A fitted model's guesses for known or invented materials (not calculations):

We ran ML-r2SCAN+U on Bi2MnO6V (space group P1) and found that its elastic constant (C44) is 40 GPa.